| Formula | Space group | Method | Remark | Result |
|---|---|---|---|---|
| Tb3ScCo3TcPt12 | Amm2 | ML-r2SCAN | - | electronic DOS g(EF) 0.48 per eV per atom |
| amorphous P74H26 at 1.620 g/cm³ | - | ML-r2SCAN+rVV10 | a learned potential made the glass; the potential biases the coordination | mean coordination number ⟨r⟩ 3 |
| AlSBiO₆ | P4₂nm, no. 102 | ML-r2SCAN+U shifted to the HSE06 gap | - | optical birefringence (λ → ∞) 0.05 |
| GdPd₆As₄ | P6̄m2, no. 187 | ML-r2SCAN | - | stiffness matrix element C44 30 GPa |
| Li₄UNb₄O₁₅ | I4/m, no. 87 | ML-r2SCAN | - | electronic polarizability 37 Å³ per formula unit |
| Sc₃ReO | Pmna, no. 53 | ML-r2SCAN | - | atomisation energy per atom 6.0 eV/atom |
| InSi₂Sb | I4/mmm, no. 139 | ML-r2SCAN+rVV10 | - | DOS at the Fermi level (SOC included) 0.30 per eV per atom |
| Pm-3m ScF3(100) on Pm-3m KMgF3(100) | - | ML-r2SCAN+rVV10 | - | interface dipole (ID) 1.6 eV |
| Pd4ZrNi5 | P4/mmm | ML-r2SCAN | - | imaginary part of the dielectric constant due to interband transitions at 0.75 eV 66 |
| RuCoC₂ | R3̄m, no. 166 | ML-r2SCAN | - | slope of ln(magnetic moment) vs. ln(volume) 6.0 |
| Zr₂AsON | Pbca, no. 61 | ML-r2SCAN+rVV10 | - | predicted Eg^dir 0.4 eV |
| MgPd2Pt | Cmcm | ML-r2SCAN | - | highest plasma frequency ωp in any direction 5.0 eV |